Predictions of a model fitted to DFT for known or invented materials (not first-principles results)

[ML-r2SCAN meta-GGA] Mn7GaN2 [Fm-3m], (110) facet: work function φ = 3.85 eV
[ML-r2SCAN+U and HSE06] InSiAs3O11 [C2221]: high-frequency dielectric constant = 2.74
[ML-r2SCAN meta-GGA] Mg5CuGa6 [Immm]: predicted electronic band gap = 0.00 eV
[ML-r2SCAN+rVV10] monolayer Bi2Se3 on 1T-TaS2: energy per unit area to separate the interface into unrelaxed slabs = 0.27 J m⁻²
[ML-r2SCAN+rVV10] P4/mmm FePd(100) on I4/mmm Ba4Sb2O(101) (remark: this method failed a lab check): work of separation (WoS) = 1.58 J m⁻²
[ML-r2SCAN meta-GGA] TaIr5Ga4 [P4/mmm]: predicted electronic band gap = 0.00 eV
[ML-r2SCAN meta-GGA] LaCo2Al2 [I4/mmm]: plasma frequency = 2.90 eV
[ML-r2SCAN meta-GGA] Mn2GaGePd2Au16 [R3m]: plasma frequency = 4.81 eV